Properties predicted by machine learning

[ML-r2SCAN] BaAl5Zn12Ga12 [I222]: T_vis of a 10 nm film = 10.0 %
[ML-r2SCAN] Ba2AlZn3Ti4 [#115]: T_vis of a 10 nm film = 26.0 %
[ML-r2SCAN+rVV10] La4Ge11Te6Se2S [P-6m2]: T_vis of a 10 nm film = 20.3 %
[ML-r2SCAN] V5Nb [Cmmm]: T_vis of a 10 nm film = 21.3 %
[ML-r2SCAN] Pd4GaSb5 [C2/m]: T_vis of a 10 nm film = 21.7 %
[ML-r2SCAN] Y2Zr4Ta3N10 [#12]: T_vis of a 10 nm film = 56.1 %
[ML-r2SCAN] La2AlTe [#63]: T_vis of a 10 nm film = 44.7 %
[ML-r2SCAN] BaV3Zr [Imma]: T_vis of a 10 nm film = 21.8 %
[ML-r2SCAN] La5ScAlRh9 [#162]: T_vis of a 10 nm film = 22.3 %
[ML-r2SCAN] La2CuSiAs [#55]: T_vis of a 10 nm film = 33.4 %
[ML-r2SCAN] Sc3TaIn2Fe8Sn7 [#160]: T_vis of a 10 nm film = 26.4 %
[ML-r2SCAN] SrRhNi3 [#107]: T_vis of a 10 nm film = 25.1 %